# Surrogate-model predictions for known or invented materials (not calculations)

Formula & Symmetry & Functional & Estimated band gap [eV] \\
\hline
Sr2Pd3Zn5 & Ibam & ML-r²SCAN & 0.00 \\
SrMg3O4 & P-62c & ML-r²SCAN & 3.38 \\